In3AlAs4 (P-43m), B on As's site, in the growth that favours it most / ML-r²SCAN with HSE06 band edges (remark: further charges may be stable) / formation energy in the -1 charge state with the Fermi level at the valence band maximum 3.37 eV
monoclinic MgCu2SiTeSe3 (Cm), N_Te, at the allowed chemical potentials that minimize its formation energy / ML-r²SCAN with HSE06 band edges (remark: further charges may be stable) / formation energy in the -1 charge state with the Fermi level at the valence band maximum 3.30 eV
rhombohedral Ca2C2Te (R-3m), V_Te, at the allowed chemical potentials that minimize its formation energy / ML-r²SCAN with HSE06 band edges (remark: further charges may be stable) / formation energy in the -1 charge state with the Fermi level at the valence band maximum 3.23 eV
celsian-type Al2BaGe2O8, Ga_Ge, at the allowed chemical potentials that minimize its formation energy / ML-r²SCAN with HSE06 band edges (remark: further charges may be stable) / formation energy in the -1 charge state with the Fermi level at the valence band maximum 3.86 eV
tetragonal BeSiAs2 (I-42d), Cu_Si, at the allowed chemical potentials that minimize its formation energy / ML-r²SCAN with HSE06 band edges (remark: further charges may be stable) / formation energy in the -1 charge state with the Fermi level at the valence band maximum 2.12 eV
monoclinic Sn2Zr3Se8 (C2/m), N_Se, at the allowed chemical potentials that minimize its formation energy / ML-r²SCAN+rVV10 with HSE06 band edges (remark: further charges may be stable) / formation energy in the -1 charge state with the Fermi level at the valence band maximum 1.24 eV
monoclinic Sc2Ba3Sb4 (C2/c), Ge_Sb, at the allowed chemical potentials that minimize its formation energy / ML-r²SCAN+rVV10 with HSE06 band edges (remark: further charges may be stable) / formation energy in the -1 charge state with the Fermi level at the valence band maximum 1.27 eV
trigonal Cu2Mg2Sr3As4 (P-3m1), Sb_Sr, at the allowed chemical potentials that minimize its formation energy / ML-r²SCAN with HSE06 band edges (remark: further charges may be stable) / formation energy in the -1 charge state with the Fermi level at the valence band maximum 2.18 eV